A fitted model's guesses for known or invented materials:

1L-ZrS₃/Sc (0001) interface / ML-r²SCAN+rVV10 with HSE06 band edges (remark: this method failed a lab check) / electron injection barrier: -0.1 eV
monolayer SnSe on Ir(111) / ML-r²SCAN+rVV10 with HSE06 band edges (remark: this method failed a lab check) / electron injection barrier: 0.8 eV
1L-MoS₂/Re (101̄0) interface / ML-r²SCAN+rVV10 with HSE06 band edges (remark: this method failed a lab check) / electron injection barrier: 0.7 eV
monolayer PbI2 on TaC(100) / ML-r²SCAN+rVV10 with HSE06 band edges (remark: this method failed a lab check) / electron injection barrier: -0.5 eV
1L-GeS/ZrC (100) interface / ML-r²SCAN+rVV10 with HSE06 band edges (remark: this method failed a lab check) / electron injection barrier: 1.2 eV
1L-SnSe₂/MoSi₂ (110) interface / ML-r²SCAN+rVV10 with HSE06 band edges (remark: this method failed a lab check) / electron injection barrier: 0.1 eV
monolayer PtSe2 on TaC(100) / ML-r²SCAN+rVV10 with HSE06 band edges (remark: this method failed a lab check) / electron injection barrier: 0.6 eV
1L-Bi₂Te₃/Td-WTe₂ interface / ML-r²SCAN+rVV10 with HSE06 band edges (remark: this method failed a lab check) / electron injection barrier: -0.3 eV
1L-SnSe₂/1T-TaS₂ interface / ML-r²SCAN+rVV10 with HSE06 band edges (remark: this method failed a lab check) / electron injection barrier: 0.3 eV
monolayer ZrSe2 on RuO2(110) / ML-r²SCAN+rVV10 with HSE06 band edges (remark: this method failed a lab check) / electron injection barrier: 0.6 eV
1L-HfS₂/Rh (111) interface / ML-r²SCAN+rVV10 with HSE06 band edges (remark: this method failed a lab check) / electron injection barrier: 0.6 eV
1L-SnS/ZrC (100) interface / ML-r²SCAN+rVV10 with HSE06 band edges (remark: this method failed a lab check) / electron injection barrier: 1.2 eV